Within ML-r²SCAN, MnCo3Ge (R3m) is found to have an elastic constant (C11) of 329 GPa.

Within ML-r²SCAN, LaY2Ir2SrZn3 (Amm2) is found to have an elastic constant (C11) of 105 GPa.

Within ML-r²SCAN, Pt9Fe3VTlSm (P4mm) is found to have an elastic constant (C11) of 288 GPa.

Within ML-r²SCAN, ReTiO4 (Pc) is found to have an elastic constant (C11) of 341 GPa.

AlFeGeO5 (I41/a) was studied in ML-r2SCAN+U, where its elastic constant (C11) equals 356 GPa.

Within ML-r²SCAN, ZrSm2La2CaO9 (I222) is found to have an elastic constant (C11) of 221 GPa.

Within ML-r²SCAN, AuCa5Y6 (Cmmm) is found to have an elastic constant (C11) of 57 GPa.

Within ML-r²SCAN, RhSc2Si2 (C2/m) is found to have an elastic constant (C11) of 222 GPa.

NiCo6Mn2Zr (P63/mmc) was studied in ML-r²SCAN, where its elastic constant (C11) equals 261 GPa.

SnMgAg2S4 (I-42m) was studied in ML-r2SCAN+rVV10 and r2SCAN, where its elastic constant (C11) equals 74 GPa.

Within ML-r²SCAN, PtMg2NiB (P-62m) is found to have an elastic constant (C11) of 211 GPa.

As2Se5 (C2/c) was studied in ML-r2SCAN+rVV10, where its elastic constant (C11) equals 29 GPa.